{"compound": "HfMo2(100) [Fd-3m] with a GaP(100) [F-43m] overlayer", "method": "ML-r²SCAN+rVV10", "remark": "this method failed a lab check", "work of separation [J/m²]": 4.23}
{"compound": "Mg3NiZr2", "space_group": "P1", "method": "ML-r2SCAN", "estimated band gap [eV]": 0.00}
{"compound": "amorphous 85.1SiO2·14.9Al2O3", "method": "ML-r2SCAN", "remark": "a learned potential made the glass", "static dielectric constant": 4.46}
{"compound": "R-3m MgB9N(0001) on R-3c Al2O3(01-12)", "method": "ML-r²SCAN+rVV10 with HSE06 band edges", "valence offset (film less substrate) [eV]": 3.53}
{"compound": "MoIr on Cd2SeTe(001)", "method": "ML-r²SCAN with HSE06 band edges", "remark": "this method failed a lab check", "electron barrier [eV]": 0.18}
{"compound": "ordered SiTe0.5S1.5", "space_group": "C2", "system": "temperature: 300", "method": "ML-r²SCAN+rVV10", "mean lattice thermal conductivity with one isotope of each element at 300 K by the Boltzmann equation in r2SCAN [W/(m K)]": 7.6}
{"compound": "Sr3Zr2VO9", "space_group": "C2/m", "method": "ML-r²SCAN+U", "formation energy [eV/atom]": -3.42}
{"compound": "X1-thulium monosilicate(100)", "method": "ML-RPBE", "adsorption energy of OOH by RPBE [eV]": 4.44}
{"compound": "K4Au3Br", "space_group": "R-3m", "method": "ML-r2SCAN", "mean electron effective mass [m_e]": 0.32}
{"compound": "amorphous 70La2O3·27Bi2O3·3Al2O3", "method": "an ML model of a learned potential", "density [g/cm³]": 5.78}
{"compound": "W(110) on MgB-ended MgB2(10−14) (aluminium diboride structure)", "method": "ML-r²SCAN+rVV10", "remark": "this method failed a lab check", "work of separation [J/m²]": 3.60}
{"compound": "Cu3MoP4IrO17", "space_group": "P3m1", "method": "ML-r2SCAN", "shear modulus [GPa]": 47.3}